Rough figures, taken from calculations and perturbed at random.

The approximate r²SCAN prediction for the metastable transition level above valence band (-1/-2) of Sr substituting for Hf (Sr_{Hf}) in o-hafnium oxide (No. 29) is 0.56 eV.
Approximate r2SCAN+rVV10 work of separation for CuAu(101) on barium sulfate (001) (remark: this method failed a lab check: a work of adhesion's change between two substrates): 0.2 J/m².
Approximate r²SCAN | Al migration by the vacancy mechanism in HfO2 (Pca21, polar orthorhombic, on Hf's site, paired with a vacancy of Hf, charge -5) (remark: The guest and the vacancy have formal charges of one sign, so they may repel, and be kept together only by the definition) | top of the highest hop in which the guest moves | 1.10 eV
As for the GaAs/Ge(001) heterojunction with S replacing an interfacial Ge atom (areal density 0.78 × 10¹⁴ cm⁻²), the segregation energy (from the interior of Ge) with approximate r²SCAN comes out at about -0.69 eV.
For the top of the highest hop in which the guest moves for vacancy-mediated N diffusion on the S sublattice in zinc-blende ZnS (1- charge state) (remark: The lowest form's or the saddle's largest moves, in the smaller cell and then in HSE06, add up to over 0.8 Å, so HSE06's value is less sure), the approximate HSE06 value is about 3.39 eV.
Checked the approximate HSE06 conduction band offset (In0.5Al0.5As less InP) for the interface of In0.5Al0.5As on InP(001) and got 0.18 eV.
According to approximate r²SCAN, the free energy of segregation to grain boundaries for Ni in Mo at 550 K equals -1.58 eV.
Density functional theory with approximate HSE06 puts the metastable transition level below conduction band (0/-1) for a C–Ti defect pair (C_{O}–Ti_{Ga}) in beta-gallium oxide (No. 12) at about 1.15 eV.
